compound & symmetry & case & method & work function [eV] \\
\hline
Sn2PtIn intermetallic & Cmmm, no. 65 & (100) surface & ML-r²SCAN & 4.32 \\